Predictions of a model fitted to DFT for real and hypothetical materials

Y4HfCr4Sn4Rh (R3m) by ML-DFT (r2SCAN) => E_f -0.52 eV/atom
lanthanum scandium borate (R32, no. 155), at 300 kelvin by ML-DFT (r2SCAN) => phonon thermal conductivity of the isotopically pure crystal 2.87 W/m-K
MgP2 (C2/c, no. 15) by ML-DFT (r2SCAN) => E_f -0.42 eV/atom
Re(0001) on NaTaO3(001) (orthorhombic perovskite structure) by ML-r²SCAN+rVV10 with HSE06 band edges => barrier height ΦBn 0.32 eV
Ga3F8 (Cc, no. 9) by ML-DFT (r2SCAN) => shear modulus μ 29.5 GPa
germanium-silicon-tellurium-selenium glass (20 at.% Ge, 9 at.% Si, 35 at.% Te and 36 at.% Se) by ML-r²SCAN+rVV10 (remark: a learned potential made the glass) => ρ 4.56 g/cm³
ScZr2Te2(001) (I4/mmm, no. 139) by ML-DFT (r2SCAN) => ΔE_C* (r2SCAN) 3.76 eV
Sb3Mo2P4H5O20 (P2_12_12_1, no. 19) by ML-hybrid DFT (HSE06) => predicted band gap Eg 3.60 eV
Si37.7Ca1.2O30.6N30.6 glass by ML-r²SCAN+rVV10 (remark: a learned potential made the glass) => E-modulus 159 GPa
indium-tellurium-selenium glass (16 at.% In, 52 at.% Te and 32 at.% Se) by ML-r²SCAN+rVV10 (remark: a learned potential made the glass) => ρ 5.53 g/cm³
Cr in the Ni matrix (T = 500 K) by ML-DFT (r2SCAN) => free energy of grain boundary segregation -0.19 eV
Si32.1Mg4O55.6N8.3 glass by ML-r²SCAN+rVV10 (remark: a learned potential made the glass) => E-modulus 90 GPa
P-In-Si-O glass (cation ratio P:In:Si = 60:29:11) by ML-r²SCAN+rVV10 (remark: a learned potential made the glass) => ρ 3.51 g/cm³
MnAl2Sb2(PO4)6 (R-3, no. 148) by ML-r²SCAN+U (remark: without LO-TO splitting) => top zone-centre optical mode 1290 cm-1
ZnO(10-10)/ScSe interface by ML-DFT (r2SCAN) => interfacial energy σ -3.18 J/m²
Sr8Sb4SCl2 (I4/mmm, no. 139) by ML-DFT (r2SCAN) => ε_elec from r2SCAN 6.58